# Output of a DFT surrogate

When GaTe monolayer on a Rh(110) electrode is calculated with ML-r2SCAN+rVV10, the rigid work of separation is 1.67 J/m².
We ran ML-r2SCAN+rVV10 on HfSe$_2$ monolayer on an Ir(110) electrode and found that its rigid work of separation is 1.63 J/m².
When WSi$_2$N$_4$ monolayer on a ZrN(100) electrode is calculated with ML-r2SCAN+rVV10, the rigid work of separation is 0.61 J/m².
We ran ML-r2SCAN+rVV10 on InSe monolayer on a Hf(10-10) electrode and found that its rigid work of separation is 5.03 J/m².
When α-In$_2$Se$_3$ monolayer (tetrahedral In down) on an IrTe$_2$ electrode is calculated with ML-r2SCAN+rVV10, the rigid work of separation is 0.28 J/m².
We ran ML-r2SCAN+rVV10 on monolayer TiS3 on Pb(100) and found that its rigid work of separation is 0.43 J/m².
We ran ML-r2SCAN+rVV10 on monolayer HfS2 on NbN(100) and found that its rigid work of separation is 1.54 J/m².
When SnSe$_2$ monolayer on a Sb(01-12) electrode is calculated with ML-r2SCAN+rVV10, the rigid work of separation is 0.38 J/m².